Estimates for ideal, clean interfaces

formula & method & remark & ideal work of separation [J/m2] \\
\hline
BaPd(111) [Cmcm] on a MgBr2(0001) [P-3m1] substrate & surrogate r2SCAN+rVV10 & this method failed a lab check: work of separation & 0.33 \\
W(110) [Im-3m] on a TiAl3(101) [I4/mmm] substrate & surrogate r2SCAN+rVV10 & - & 4.22 \\
Co(0001) bonded to N-terminated Ti3AlN(001) & surrogate r2SCAN+rVV10 & this method has passed no lab check, and failed one on pairs that react & 3.48 \\
Cr5B3(001) [I4/mcm] on a CuBr(100) [F-43m] substrate & surrogate r2SCAN+rVV10 & this method failed a lab check: work of separation & 2.49 \\